# Surrogate-model predictions for known or invented materials (not first-principles results)

ML-DFT-r2SCAN gives Al4 O12 Ru3 in #14 a shear elastic modulus of 116 GPa.
ML-r2SCAN+rVV10 predicts that Sr5CaS6 in C2/m has a shear elastic modulus of 36.7 GPa.